Wherever a method is named below, the value is a machine-learned estimate of what it would give, not a calculation or measurement. Some random noise has been added.

Result for a defect pair in SiGe with Ni at a site normally held by Si next to B occupying one Si site, surrogate HSE06 level, neutral binding energy (referenced to the two isolated neutral defects, positive if pairing is favoured): about 0.1 eV.
Our surrogate r2SCAN estimate of the interfacial dopant segregation energy for B at a site normally held by Si at an interface site in the Sn/Si(001) stack (remark: an idealized interface) is -0.56 eV.
Question: For substitutional B on the Si site where V2B3 meets Si(001) (remark: an idealized interface), what is the bulk-to-interface transfer energy (dopant energy at the best interface site minus that in the semiconductor) in surrogate r2SCAN? Answer: -1.3 eV.
Applied to the Li_i defect and a single Au interstitial on neighbouring sites in SiGe (remark: all defects neutral), surrogate HSE06 gives the defect-pair binding energy as 0.7 eV.
In this work, the bulk-to-interface transfer energy (dopant energy at the best interface site minus that in the semiconductor) for interstitial S sitting between the ZrGe film and the Si(111) surface (remark: an idealized interface) at the surrogate r2SCAN level is -2.08 eV.
The short answer is that the surrogate HSE06 pair binding energy (neutral charge states, negative if unbound) for substitutional Ag on the Ge site and a substitutional Ga atom side by side in Ge is 0.5 eV.
The pair binding energy for the 1NN complex of Mg occupying one Al site with a single Ta atom replacing Al in AlAs (remark: all defects neutral), according to surrogate HSE06, is about 2.28 eV.
For the association energy (energy released on pairing, with all species neutral) for a single Cl atom replacing O as a nearest neighbour of Mn at an interstitial site in SnO (P4/nmm), the surrogate HSE06 value is 0.02 eV.
The short answer is that the surrogate r2SCAN+rVV10 relaxed separation work (lower of the values for leaving the impurity on the film or on the substrate) for the NiAl(110)-on-YOF(0001) (rhombohedral oxyfluoride structure) interface carrying Mn at a coverage of 0.25 ML (remark: this method failed a lab check: a work of adhesion's change between two substrates) is 0.94 J/m².
We report the surrogate HSE06 neutral-pair binding energy (positive when the pair is more stable than its separate neutral parts) for the first-neighbour pair formed by a single N interstitial and the Zn_Si substitutional defect in SiGe as 1.1 eV.
In the case of the F_i defect sitting between the NiSi2 film and the SiGe(110) surface (remark: an idealized interface), the bulk-to-interface transfer energy (dopant energy at the best interface site minus that in the semiconductor) from surrogate r2SCAN is -0.40 eV.
In the case of the Mo interstitial trapped by a vacancy decorated with two Se on adjacent substitutional sites in Ge (Fd-3m), the sequential binding energy (energy with which the preformed neutral cluster holds one further neutral interstitial) from surrogate HSE06 is 1.9 eV.
